Surrogate-model predictions

formula & space group & system & functional & remark & result \\
\hline
HfO2 & Pca21 & C on O's site next to Lu on Hf's site & ML-predicted DFT-HSE06 & - & binding energy (positive if they attract) (C_O(0) + Lu_Hf(-1) → C_O–Lu_Hf(-1)) 0.11 eV \\
4H-SiC & P63mc & vanadium (V, which isn't a vacancy) on Si's site next to interstitial Cl & ML-DFT-HSE06 & - & binding energy (positive if they attract) (vanadium_Si(0) + Cl_i(+1) → vanadium_Si–Cl_i(+1)) 1.09 eV \\
aluminum arsenide & - & vacancy-assisted diffusion of substitutional N on As sites, 3+ charge state & estimated DFT-r2SCAN & - & migration barrier 2.23 eV \\
zinc telluride & - & O–Li complex ($\mathrm{O_{Te}}$–$\mathrm{Li_{i}}$) & ML-predicted DFT-HSE06 & - & binding energy (positive if they attract) (O_Te(0) + Li_i(+1) + 2 e⁻ → O_Te–Li_i(-1)) 0.26 eV \\
α-Al2O3 & R-3c & Mo on Al's site next to Ti on Al's site & ML-predicted DFT-HSE06 & shallow levels aren't counted & transition level above valence band (+1/0) 4.23 eV \\
rutile germanium dioxide & P4$_2$/mnm & Sc–vacancy complex ($\mathrm{Sc_{Ge}}$–$\mathrm{V_{Ge}}$) & ML-DFT-HSE06 & - & binding energy (positive if they attract) (Sc_Ge(+1) + v_Ge(0) → Sc_Ge–v_Ge(+1)) 1.89 eV \\
monoclinic ZrO2 & P21/c & W on Zr's site next to interstitial C & ML-estimated DFT-HSE06 & - & binding energy (positive if they attract) (W_Zr(0) + C_i(0) → W_Zr–C_i(0)) 1.7 eV \\
C & Fd-3m & P on C's site next to Sb on C's site & surrogate DFT-HSE06 & - & binding energy (positive if they attract) (P_C(0) + Sb_C(+1) + 2 e⁻ → P_C–Sb_C(-1)) 0.76 eV \\
zinc blende GeSi & - & B–P complex ($\mathrm{B_{Si}}$–$\mathrm{P_{Ge}}$), alloy with ordered site occupancy & ML-estimated DFT-HSE06 & - & binding energy (positive if they attract) (B_Si(-1) + P_Ge(+1) → B_Si–P_Ge(0)) 0.3 eV \\
HZO & Pc & Be–O complex ($\mathrm{Be_{Zr}}$–$\mathrm{O_{Hf}}$), alloy with ordered site occupancy & surrogate DFT-HSE06 & - & binding energy (positive if they attract) (between neutral defects) 1.67 eV \\
gallium arsenide & - & migration of the Mn interstitial, neutral charge state & ML-predicted DFT-r2SCAN & - & migration barrier 0.42 eV \\
Si2N2O & Cmc21 & Al on Si's site next to Sn on Si's site & ML-DFT-HSE06 & shallow levels aren't counted & transition level above valence band (0/-1) 0.93 eV \\
β-gallium oxide & - & La–Be complex ($\mathrm{La_{Ga}}$–$\mathrm{Be_{i}}$) & ML-predicted DFT-HSE06 & shallow levels aren't counted & transition level above valence band (+2/0) 4.04 eV \\
TiO2 & I41/amd & Si migration by the interstitial mechanism, anatase, charge +2 & ML-predicted DFT-r2SCAN & - & migration barrier 1.21 eV \\
orthorhombic yttrium fluoride & Pnma & migration of the Re interstitial, 3+ charge state & estimated DFT-HSE06 & - & migration barrier 2.09 eV \\
gallium nitride & - & Ga–K complex ($\mathrm{Ga_{i}}$–$\mathrm{K_{i}}$) & ML-DFT-HSE06 & - & binding energy (positive if they attract) (Ga_i(+1) + K_i(+1) → Ga_i–K_i(+2)) -0.15 eV \\